# Learned estimates of DFT results for possibly hypothetical materials (not first-principles results)

FeNi2O (P4/mmm) | ML-DFT (r2SCAN) | shear modulus 74 GPa
Ca7HfB6O18 (P222_1, no. 17) | ML-DFT (r2SCAN) | shear modulus 44.7 GPa